Machine-learning estimates, not calculations

surrogate HSE06 run on theta-Al2O3, B_Al-Te_O pair (remark: shallow levels aren't counted) finished: transition level below conduction band (+3/+2) = 5.94 eV
surrogate r2SCAN run on 3C-SiC, +2 state of the Bi_Si-V_Si pair finished: rate-limiting migration barrier = 6.98 eV
ML-predicted HSE06 run on monoclinic HfO2 (P21/c), 1NN complex of a single Re atom replacing Hf with the Lu-on-Hf substitution finished: binding energy (positive if they attract) (Lu_Hf(-1) + Re_Hf(+1) → Lu_Hf–Re_Hf(0)) = 0.31 eV